Surrogate-model predictions for possibly hypothetical materials (not calculations)

Calculations on the Ga$_{2}$AsSb/Sc$_{2}$O$_{3}$ interface with ML-r²SCAN with hybrid band edges, after melting in r²SCAN (remark: this method failed a lab check) yield an electron barrier of 2.4 eV.

Calculations on Al vacancy in MgAlAsSe [R3m] (in the growth that favours it most) with ML-r²SCAN+rVV10 with HSE06 band edges (remark: further charges may be stable) yield a formation energy with Fermi level in mid gap of 3.4 eV.